Learned estimates of DFT results for possibly hypothetical materials:

With ML-DFT-r2SCAN, we obtain for La5In3Cu9C15O4 (space group Pmn2_1) a spin polarisation of current of 0 %.
Calculations on PbBiNpO6 (space group P4_2nm) with ML-DFT-r2SCAN yield a hole mass (in the ab plane) of 2.3 m_e.